Surrogate-model predictions

Ni3S2(21-31) (R32)/Nb(111) (Im-3m) interface; surrogate r2SCAN+rVV10; ideal work of separation: 3.64 J/m^2
Fm-3m YH2(111) on Pm-3m HoTl(100); surrogate r2SCAN+rVV10; ideal work of separation: 1.61 J/m^2
Cu2CdGeTe4(110) (I-42m)/InAs(110) (F-43m) interface; surrogate r2SCAN+rVV10; ideal work of separation: 0.73 J/m^2
C2/c Ta6S(10-1) on P3221 SiO2(10-10); surrogate r2SCAN+rVV10 (remark: this method failed a lab check: work of separation); ideal work of separation: 2.93 J/m^2
YSi2(10-11) (P6/mmm)/BaCu2Se2(100) (Pnma) interface; surrogate r2SCAN+rVV10 (remark: this method failed a lab check: work of separation); ideal work of separation: 1.79 J/m^2
P42/mnm ZnF2(100) on P-4m2 InGaP2(100) [zincblende (110)]; surrogate r2SCAN+rVV10; ideal work of separation: 1.01 J/m^2
Be(0001)–Ta-terminated TaB2(0001) interface; surrogate r2SCAN+rVV10 (remark: this method has passed no lab check, and failed one on pairs that react); ideal work of separation: 4.52 J/m^2
HoHg(110) (Pm-3m)/ZnO(11-20) (P6_3mc) interface; surrogate r2SCAN+rVV10 (remark: this method failed a lab check: work of separation); ideal work of separation: 2.36 J/m^2
WSi2(110) (I4/mmm)/KLaTe2(0001) (R-3m) interface; surrogate r2SCAN+rVV10 (remark: this method failed a lab check: work of separation); ideal work of separation: 0.35 J/m^2
VRh3(110) (Pm-3m)/AlP(110) (F-43m) interface; surrogate r2SCAN+rVV10 (remark: this method failed a lab check: work of separation); ideal work of separation: 3.65 J/m^2
Pd4S(100) (P-42_1c)/YOF(0001) (R-3m) interface; surrogate r2SCAN+rVV10 (remark: this method failed a lab check: work of separation); ideal work of separation: 0.52 J/m^2
P-3m1 BaMg2As2(0001) on Fm-3m K2O(111); surrogate r2SCAN+rVV10; ideal work of separation: 1.43 J/m^2
Fddd TiGe2(111) on Cmcm CaTi2O4(010); surrogate r2SCAN+rVV10; ideal work of separation: 1.63 J/m^2
Sn(110) (I4_1/amd)/Pd(111) (Fm-3m) interface; surrogate r2SCAN+rVV10; ideal work of separation: 3.14 J/m^2
La(111) (Fm-3m)/SrSiO3(10-1) (C2/c) interface; surrogate r2SCAN+rVV10 (remark: this method failed a lab check: work of separation); ideal work of separation: 1 J/m^2
Rh(100) (Fm-3m)/Ag2ZnSnS4(001) (I-42m) interface; surrogate r2SCAN+rVV10 (remark: this method failed a lab check: work of separation); ideal work of separation: 2.1 J/m^2